| Crystal | Symmetry | Functional | CIE 1976 lightness |
|---|---|---|---|
| tetragonal Al13In3Si3Hg3 | P-42m | ML-r2SCAN | 89.4 |